Q: What does ML-DFT-r2SCAN give for the (001) KInS2O8 surface in P-1 (from the bulk band edges)?
A: The ionisation energy is 7.03 eV.

Task: estimate the ML-DFT-HSE06 result for the (01-18) surface of TeSe2 in R-3m (from the bulk band edges).
Answer: ionisation energy 5.37 eV

Task: estimate the ML-DFT-HSE06 result for the (100) Ga8SbAs7 surface in Pmn21 (from the bulk band edges).
Answer: ionisation energy 5.09 eV

Task: estimate the ML-DFT-HSE06 result for the (010) MoBaO3 surface in C2221 (from the bulk band edges).
Answer: ionisation energy 2.89 eV

Q: What does ML-r2SCAN+rVV10 give for the (011) surface of CsSnBi in C2221 (from the bulk band edges)?
A: The ionisation energy is 3.29 eV.

Task: estimate the ML-DFT-HSE06 result for the (100) surface of Fe3(PO4)2 in P21/c (from the bulk band edges).
Answer: ionisation energy 6.53 eV

Q: What does ML-DFT-HSE06 give for the (100) SiC surface in P42/mnm (from the bulk band edges)?
A: The ionisation energy is 6.51 eV.

Task: estimate the ML-DFT-r2SCAN result for the (100) ScLa2FeO6 surface in C2/c (from the bulk band edges).
Answer: ionisation energy 5.44 eV